# ML estimates for known or invented materials (not simulated directly)

[ML-r2SCAN meta-GGA] triclinic sodium technetate(VII) (#2): mh = 14.0 m₀
[ML-RPBE] monoclinic Ru3As2 (20-1) surface (#10): DFT-RPBE adsorption energy E_ads of Cl = -0.67 eV